- LiSc2 in Cmcm, no. 63: ML-r²SCAN plasma frequency 2.43 eV
- Au7Rh3Pt5Nb14Ta7 in P31m, no. 157: ML-r²SCAN plasma frequency 2.44 eV